ML estimates for real and hypothetical materials (not calculations)

| compound | method | remark | result |
|---|---|---|---|
| β-Al1.25In0.25Ga0.5O3/β-Al0.75Ga1.25O3 on β-AlGaO3(001) | an ML model of a dielectric-dependent hybrid with spin–orbit coupling | this method failed a lab check | valence-band offset (β-Al1.25In0.25Ga0.5O3 minus β-Al0.75Ga1.25O3) -0.10 eV |
| β-In0.25Ga1.75O3/β-Al1.25In0.5Ga0.25O3 interface, strained to β-In0.25Ga1.75O3 (010) | an ML model of a dielectric-dependent hybrid with spin–orbit coupling | this method failed a lab check | valence-band offset (β-In0.25Ga1.75O3 minus β-Al1.25In0.5Ga0.25O3) 0.12 eV |
| BaTiO3/K0.5Ag0.5Ta0.25Nb0.75O3 on SrTiO3(001) | an ML model of a dielectric-dependent hybrid with spin–orbit coupling | this method failed a lab check | valence-band offset (BaTiO3 minus K0.5Ag0.5Ta0.25Nb0.75O3) -0.06 eV |
| β-Al1.5Ga0.5O3/β-Al0.75In0.25GaO3 interface, strained to β-In0.25Ga1.75O3 (001) | an ML model of a dielectric-dependent hybrid with spin–orbit coupling | this method failed a lab check | valence-band offset (β-Al1.5Ga0.5O3 minus β-Al0.75In0.25GaO3) -0.22 eV |
| PbSn0.5Ti0.5O3/SrTiO3 interface, strained to SrTiO3 (001) | an ML model of a dielectric-dependent hybrid with spin–orbit coupling | this method failed a lab check | valence-band offset (PbSn0.5Ti0.5O3 minus SrTiO3) 0.62 eV |
| LaAl0.5Lu0.5O3/LaGa0.25Sc0.75O3 on SrTiO3(001) | an ML model of a dielectric-dependent hybrid with spin–orbit coupling | this method failed a lab check | valence-band offset (LaAl0.5Lu0.5O3 minus LaGa0.25Sc0.75O3) 0.17 eV |
| LaGa0.5Sc0.5O3/Ba0.5Sr0.5TiO3 interface, strained to YAl0.25Lu0.75O3 (001) | an ML model of a dielectric-dependent hybrid with spin–orbit coupling | this method failed a lab check | valence-band offset (LaGa0.5Sc0.5O3 minus Ba0.5Sr0.5TiO3) -0.35 eV |
| Ba0.5Ca0.5HfO3/PbHfO3 interface, strained to Ba0.5Ca0.5TiO3 (001) | an ML model of a dielectric-dependent hybrid with spin–orbit coupling | this method failed a lab check | valence-band offset (Ba0.5Ca0.5HfO3 minus PbHfO3) -1.15 eV |
| PbHf0.25Ti0.75O3/KTaO3 interface, strained to AgNbO3 (001) | an ML model of a dielectric-dependent hybrid with spin–orbit coupling | this method failed a lab check | valence-band offset (PbHf0.25Ti0.75O3 minus KTaO3) 1.17 eV |
| β-Al0.75In0.25GaO3/β-Al1.25In0.25Ga0.5O3 on β-AlGaO3(010) | an ML model of a dielectric-dependent hybrid with spin–orbit coupling | this method failed a lab check | valence-band offset (β-Al0.75In0.25GaO3 minus β-Al1.25In0.25Ga0.5O3) 0.19 eV |
| LaInO3/PbZrO3 interface, strained to La0.5Bi0.5Sc0.5Lu0.5O3 (001) | an ML model of a dielectric-dependent hybrid with spin–orbit coupling | this method failed a lab check | valence-band offset (LaInO3 minus PbZrO3) -0.65 eV |
| β-Al1.25In0.5Ga0.25O3/β-Al1.25Ga0.75O3 interface, strained to β-Al1.25Ga0.75O3 (−201) | an ML model of a dielectric-dependent hybrid with spin–orbit coupling | this method failed a lab check | valence-band offset (β-Al1.25In0.5Ga0.25O3 minus β-Al1.25Ga0.75O3) 0.50 eV |
| β-Al0.75In0.25GaO3/β-AlGaO3 on β-AlGaO3(001) | an ML model of a dielectric-dependent hybrid with spin–orbit coupling | this method failed a lab check | valence-band offset (β-Al0.75In0.25GaO3 minus β-AlGaO3) 0.15 eV |
| KTa0.25Sb0.75O3/Sr0.5Ca0.5Zr0.25Sn0.75O3 interface, strained to PbHf0.75Ti0.25O3 (001) | an ML model of a dielectric-dependent hybrid with spin–orbit coupling | this method failed a lab check | valence-band offset (KTa0.25Sb0.75O3 minus Sr0.5Ca0.5Zr0.25Sn0.75O3) 0.24 eV |
| β-Ga2O3/β-Al1.25Ga0.75O3 interface, strained to β-Al1.25In0.25Ga0.5O3 (001) | an ML model of a dielectric-dependent hybrid with spin–orbit coupling | this method failed a lab check | valence-band offset (β-Ga2O3 minus β-Al1.25Ga0.75O3) 0.19 eV |
| LaGa0.75Sc0.25O3/KNbO3 interface, strained to SrTiO3 (001) | an ML model of a dielectric-dependent hybrid with spin–orbit coupling | this method failed a lab check | valence-band offset (LaGa0.75Sc0.25O3 minus KNbO3) -0.03 eV |
| β-Al1.5In0.5O3/β-Al1.25In0.25Ga0.5O3 interface, strained to β-AlIn0.25Ga0.75O3 (001) | an ML model of a dielectric-dependent hybrid with spin–orbit coupling | this method failed a lab check | valence-band offset (β-Al1.5In0.5O3 minus β-Al1.25In0.25Ga0.5O3) -0.02 eV |
| KTa0.5Sb0.5O3/AgTaO3 interface, strained to SrSnO3 (001) | an ML model of a dielectric-dependent hybrid with spin–orbit coupling | this method failed a lab check | valence-band offset (KTa0.5Sb0.5O3 minus AgTaO3) -0.92 eV |
| β-Al0.75Ga1.25O3/β-Al1.5In0.5O3 on β-Al0.25Ga1.75O3(010) | an ML model of a dielectric-dependent hybrid with spin–orbit coupling | this method failed a lab check | valence-band offset (β-Al0.75Ga1.25O3 minus β-Al1.5In0.5O3) 0.26 eV |
| KTaO3/NaNbO3 interface, strained to YIn0.75Lu0.25O3 (001) | an ML model of a dielectric-dependent hybrid with spin–orbit coupling | this method failed a lab check | valence-band offset (KTaO3 minus NaNbO3) -0.18 eV |
| β-Al0.75In0.5Ga0.75O3/β-In0.25Ga1.75O3 interface, strained to β-Al0.5In0.25Ga1.25O3 (010) | an ML model of a dielectric-dependent hybrid with spin–orbit coupling | this method failed a lab check | valence-band offset (β-Al0.75In0.5Ga0.75O3 minus β-In0.25Ga1.75O3) 0.07 eV |
| Ca0.5Pb0.5HfO3/SrHfO3 interface, strained to LaInO3 (001) | an ML model of a dielectric-dependent hybrid with spin–orbit coupling | this method failed a lab check | valence-band offset (Ca0.5Pb0.5HfO3 minus SrHfO3) 1.39 eV |
| K0.5Ag0.5TaO3/SrZrO3 interface, strained to BaTiO3 (001) | an ML model of a dielectric-dependent hybrid with spin–orbit coupling | this method failed a lab check | valence-band offset (K0.5Ag0.5TaO3 minus SrZrO3) 0.62 eV |
| La0.5Bi0.5GaO3/Ba0.5Pb0.5HfO3 on SrZr0.75Ti0.25O3(001) | an ML model of a dielectric-dependent hybrid with spin–orbit coupling | this method failed a lab check | valence-band offset (La0.5Bi0.5GaO3 minus Ba0.5Pb0.5HfO3) 0.05 eV |
| β-Al1.25In0.25Ga0.5O3/β-AlIn0.25Ga0.75O3 interface, strained to β-AlGaO3 (−201) | an ML model of a dielectric-dependent hybrid with spin–orbit coupling | this method failed a lab check | valence-band offset (β-Al1.25In0.25Ga0.5O3 minus β-AlIn0.25Ga0.75O3) -0.07 eV |
| Ba0.5Sr0.5Hf0.5Sn0.5O3/BaHf0.5Sn0.5O3 interface, strained to Ca0.5Pb0.5HfO3 (001) | an ML model of a dielectric-dependent hybrid with spin–orbit coupling | this method failed a lab check | valence-band offset (Ba0.5Sr0.5Hf0.5Sn0.5O3 minus BaHf0.5Sn0.5O3) -0.07 eV |
| β-Al1.25Ga0.75O3/β-Al1.5In0.25Ga0.25O3 on β-Al0.75In0.25GaO3(010) | an ML model of a dielectric-dependent hybrid with spin–orbit coupling | this method failed a lab check | valence-band offset (β-Al1.25Ga0.75O3 minus β-Al1.5In0.25Ga0.25O3) 0.14 eV |
| BaTiO3/SrSn0.75Ti0.25O3 interface, strained to KNbO3 (001) | an ML model of a dielectric-dependent hybrid with spin–orbit coupling | this method failed a lab check | valence-band offset (BaTiO3 minus SrSn0.75Ti0.25O3) 0.73 eV |
| β-Al1.5Ga0.5O3/β-Ga2O3 interface, strained to β-Al0.5Ga1.5O3 (001) | an ML model of a dielectric-dependent hybrid with spin–orbit coupling | this method failed a lab check | valence-band offset (β-Al1.5Ga0.5O3 minus β-Ga2O3) -0.27 eV |
| LaAlO3/NaSbO3 on NdGaO3(001) | an ML model of a dielectric-dependent hybrid with spin–orbit coupling | this method failed a lab check | valence-band offset (LaAlO3 minus NaSbO3) 0.80 eV |
| PbHfO3/BiInO3 interface, strained to BaSn0.25Ti0.75O3 (001) | an ML model of a dielectric-dependent hybrid with spin–orbit coupling | this method failed a lab check | valence-band offset (PbHfO3 minus BiInO3) -0.02 eV |
| β-In0.25Ga1.75O3/β-Al1.5Ga0.5O3 interface, strained to β-Ga2O3 (010) | an ML model of a dielectric-dependent hybrid with spin–orbit coupling | this method failed a lab check | valence-band offset (β-In0.25Ga1.75O3 minus β-Al1.5Ga0.5O3) 0.09 eV |